Estimates, from a fitted model

Columns: ML-estimated minimum direct gap [electronvolts]; ML-estimated relative permittivity; ML-estimated melting temperature [kelvin]; ML-estimated shear modulus μ [GPa]; ML-estimated thermal conductivity k [W/(m K)]
BaSm₆TiS₁₂ | 1.7, 27.0, 1700, 35, 0.73
Cr₄Fe₂O₁₅ | 2.0, 9.8, 970, 25, 3.62
C₄H₄HgN₂Te₂ | 1.9, 6.6, 540, 6.9, 1.68
K₃SbO₄ | 4.5, 7.6, 1400, 19, 2.31
AgIn₀.₉₇Sn₀.₀₃O₂ | 3.0, 9.7, 1600, 34, 5.3
Ba2NdO6Ta | 4.9, 38.9, 2700, 59, 1.98
BaMgO₃ | 4.6, 13.1, 1600, 49, 2.49
Sr₂SmVO₆ | 4.0, 18.8, 2100, 50, 2.01
P41212 SnAs2 | 0.8, 32.6, 760, 26, 7.9
Pnma TbTeBr | 2.2, 11.4, 1400, 15, 1.27
KSrDySe₃ | 3.3, 11.0, 1600, 23, 1.97
P6₃mc RbSnAs | 0.68, 12.5, 930, 15, 1.40
KPrW₂S₆ | 1.4, 13.9, 1500, 26, 1.74
MgFe₆O₁₀ | 2.3, 17.2, 1700, 69, 7.4
NiTm₂S₄ | 1.4, 16.6, 1700, 37, 1.64
Zn₀.₉₆Cu₀.₀₄O | 2.7, 9.0, 2000, 43, 19.4